Rough figures, taken from calculations and perturbed at random

According to approximate HSE06, Al on the Ti site paired with an Y_Ti substitution in anatase TiO2 (I41/amd) has a transition level for 0/-2 relative to the VBM of 1.2 eV.

According to approximate HSE06, Mg on Zn's site next to interstitial O in crystalline InGaZnO4, with Ga and Zn ordered in rows has a thermodynamic +1/0 level above the valence band of 0.1 eV.

According to approximate HSE06, substitutional N on the O site and Ti on the Hf sublattice side by side in HfO2 (Pca21) has a transition level above valence band (+1/-1) of 2.59 eV.

At the approximate HSE06 level, the Y_Zr substitutional defect directly beside the Y-on-Zr substitution in HfZrO4 (Pc) (an ordered alloy) (remark: the host may rearrange around Y_Zr–Y_Zr(+1)) shows a +1/0 charge-state transition energy above the VBM of 0.32 eV.

At the approximate HSE06 level, the 1NN complex of a vacancy on the Ga sublattice with the Be_Ga substitutional defect in β-Ga2O3 (C2/m) (remark: Be_Ga–v_Ga(+1) can rearrange into a lower defect; a lower state of Be_Ga–v_Ga(+1) may be missing; Be_Ga–v_Ga(0) can rearrange into a lower defect; Be_Ga–v_Ga can rearrange into a lower defect) shows a ε(+1/0) above the valence band maximum of 2.4 eV.

According to approximate HSE06, Mn on Ga's site next to interstitial F in wurtzite GaN (remark: Mn_Ga–F_i can rearrange into a lower defect) has a (+2/+1) level measured from the valence band maximum of 0.44 eV.

According to approximate HSE06, a H_i interstitial beside the O vacancy in monoclinic ZrO2 (P21/c) (remark: the atom fills the vacancy) has a +3/+1 level relative to the VBM of 2.49 eV.

At the approximate HSE06 level, the Al monovacancy immediately neighbouring Ga substituting for Al in θ-Al2O3 (C2/m) shows a location of ε(-1/-2) above the valence band edge of 1.85 eV.

At the approximate HSE06 level, a V_Ge vacancy paired with a Si vacancy in SiGe, ordered as zinc blende (the real alloy is random) (remark: v_Ge–v_Si(0) can rearrange into a lower defect; v_Ge–v_Si can rearrange into a lower defect) shows a 0/-1 level, VBM-referenced of 0.09 eV.

According to approximate HSE06, Zn at an In site paired with a Zn atom occupying an In site in bixbyite In2O3 (remark: the host may rearrange around Zn_In–Zn_In(+2); the host may rearrange around Zn_In–Zn_In(+1)) has a transition level for +2/+1 relative to the VBM of 0.62 eV.

At the approximate HSE06 level, magnesium replacing a silicon atom next to oxygen at a nitrogen site in β-Si3N4 shows a 0/-1 level, VBM-referenced of 0.49 eV.

According to approximate HSE06, germanium on the silicon site paired with platinum in place of one silicon atom in silicon has a thermodynamic charge transition level (+2/+1) from the valence band of -0.04 eV.

According to approximate HSE06, strontium in place of one lanthanum atom in rhombohedral LaAlO3 has a transition level above valence band (+1/0) of 0.11 eV.

According to approximate HSE06, C replacing a N atom in bulk hexagonal BN has a transition level above valence band (+1/0) of 0.05 eV.

According to approximate HSE06, the V_Y defect and one Ge atom in place of a host Y atom side by side in cubic Y2O3 (Ia-3) (remark: the host may rearrange around Ge_Y–v_Y(+1)) has a location of ε(+1/-2) above the valence band edge of 1.87 eV.

At the approximate HSE level, a substitutional vanadium impurity at the silicon site complexed with hydrogen in an interstitial position in 4H-carborundum (P63mc, #186) shows an acceptor level (0/-1) above E_v of 1.92 eV.